{"compound": "Ni(111) on ReB2(10−10) (rhenium diboride structure)", "method": "ML-r2SCAN+rVV10", "remark": "this method failed a lab check", "separation work [J m⁻²]": 4.88}
{"compound": "In0.5Ga0.5As0.75Sb0.25/Hg0.375Cd0.625S0.375Se0.625 heterojunction on GaSb(001)", "method": "ML-HSE06 + spin-orbit coupling", "remark": "this method failed a lab check", "conduction band offset of Hg0.375Cd0.625S0.375Se0.625 with respect to In0.5Ga0.5As0.75Sb0.25 [eV]": -0.20}
{"compound": "cubic Pt2Lu2O7", "space_group": "Fd-3m", "system": "Pt_Lu, Δμ at the growth limit of lowest defect ΔHf", "method": "ML-r2SCAN with HSE06 band edges", "remark": "further charges may be stable", "defect formation energy E^f for a mid-gap Fermi level [eV]": 1.93}
{"compound": "CuPd (110) on top of HfSiO4 (100)", "method": "ML-r2SCAN+rVV10 with HSE06 band edges", "n-type Schottky barrier [eV]": 3.00}
{"compound": "Sr3Cu2O4", "space_group": "C2/m", "system": "(110) surface, from the bulk band edges", "method": "ML-hybrid DFT (HSE06)", "ionisation energy [eV]": 4.28}
{"compound": "tetragonal Ta4CuNa3O12", "space_group": "P-4m2", "method": "ML-hybrid DFT (HSE06)", "predicted VBM–CBM gap [eV]": 1.75}
{"compound": "HfRh3 on ZnO(0001)", "method": "ML-DFT (r2SCAN)", "interface energy per unit area [J m⁻²]": -0.78}
{"compound": "rhombohedral CaMgC2O6", "space_group": "R-3", "system": "I_O", "method": "ML-hybrid DFT (HSE06)", "remark": "further charges may be stable", "(0/1−) level relative to the valence band maximum [eV]": 4.78}